Estimates, from a fitted model

# ML-estimated thermal conductivity [W/mK]; ML-estimated Debye temperature Θ_D [K]; ML-estimated incompressibility [gigapascals]
Pt0.99Pd0.08Se1.94O0.06 | 3.35 203 55
Na2YScF8 | 3.37 417 68
TmGeSe3 | 1.80 199 42.6
CuAs3 [No. 204] | 4.40 289 69
ScGaTe3 | 1.37 191 29.5
CrSiS3 | 2.78 337 40.4
Li0.18InCu0.27Ag0.5Te2 | 1.09 168 33.9
PbBr0.25Cl1.75 | 0.470 144 31.5
YbCo4Sb2 | 4.19 281 123
Ta2Cd2S7 | 1.16 230 49.8
B2Pd | 44.8 489 225
CsAg6S2I3 | 0.149 120 26.1
Zr0.67Ti0.33ZnSb | 13.4 298 87
Cu0.68Ag0.3Ga0.01In0.99Te2 | 1.69 183 40.0
Ni2Sm7Te2 [Imm2] | 1.86 198 52
Ag3Ga3Se3Te7 | 0.52 173 31.1
PdSe1.94O0.06 | 9.6 198 42.4
K2Zn2Sb3 | 1.12 190 27.6
Zr0.87Ti0.13CoSb | 11.4 394 133
Zn2STe | 5.2 269 67
Sm3Ga5S12 | 1.52 305 63
SrNi9P5 | 9.8 404 161
NaGdW2O8 | 2.93 326 107
BaHg3Se4 | 0.388 151 36.2